compound  symmetry  method  elastic shear modulus [GPa]
Ba₃Bi₂Mo₂O₁₂  Im-3m, cubic  ML-r2SCAN meta-GGA  66
Ag3AuS2  R32  ML-r2SCAN+rVV10  7.8